Machine-learning estimates, not calculations

According to surrogate r2SCAN+rVV10, GeTe(110) (Fm-3m) on a CuAlO₂(01-12) (R-3m) substrate has a work of separation W_sep of 0.6 J/m².